Predictions of a model fitted to DFT for known or invented materials (not calculations).

Calculations on Pnma TiSi(210) on Pnma Sr3SiO(100) with ML-r2SCAN+rVV10 with HSE06 band edges (remark: this method failed a lab check) yield an electron barrier of 0.79 eV.
Calculations on Pnnm NiSb2(010) on F-43m BP(100), fit 2 with ML-r2SCAN+rVV10 with HSE06 band edges (remark: this method failed a lab check) yield an electron barrier of 1.27 eV.
Calculations on an orthorhombic PtGe(001) contact on tetragonal ZnSnP2(110) with ML-r2SCAN+rVV10 with HSE06 band edges (remark: this method failed a lab check) yield an electron barrier of 0.99 eV.
Calculations on a tetragonal Hf3Si2(100) contact on monoclinic SrBi2O4(100) with ML-r2SCAN+rVV10 with HSE06 band edges (remark: this method failed a lab check) yield an electron barrier of 0.38 eV.
Calculations on a monoclinic TaSe3(10-1) contact on tetragonal Bi2O2Te(103) with ML-r2SCAN+rVV10 with HSE06 band edges (remark: this method failed a lab check) yield an electron barrier of -0.03 eV.
Calculations on a hexagonal La(0001) contact on cubic ZnS(110) with ML-r2SCAN+rVV10 with HSE06 band edges (remark: this method failed a lab check) yield an electron barrier of 0.96 eV.
Calculations on a tetragonal V5Si3(110) contact on monoclinic Ta2O5(100) with ML-r2SCAN+rVV10 with HSE06 band edges (remark: this method failed a lab check) yield an electron barrier of 0.60 eV.
With ML-r2SCAN+rVV10 with HSE06 band edges, we obtain for Fm-3m AcH2(111) on P63mc BeO(10-10) (remark: this method failed a lab check) an electron barrier of 4.05 eV.
Calculations on a bcc K(110) contact on tetragonal Ba2SnO4(001) with ML-r2SCAN+rVV10 with HSE06 band edges (remark: this method failed a lab check) yield an electron barrier of 0.77 eV.
With ML-r2SCAN+rVV10 with HSE06 band edges, we obtain for a hcp Tl(10-11) contact on orthorhombic Bi2TeO5(100) (remark: this method failed a lab check) an electron barrier of 0.40 eV.
Calculations on a tetragonal MnIr(112) contact on orthorhombic InGaN2(100) [wurtzite (11-20)] with ML-r2SCAN+rVV10 with HSE06 band edges (remark: this method failed a lab check) yield an electron barrier of 0.13 eV.
Calculations on a monoclinic Ni3Sn4(001) contact on cubic AlP(110) with ML-r2SCAN+rVV10 with HSE06 band edges (remark: this method failed a lab check) yield an electron barrier of 0.88 eV.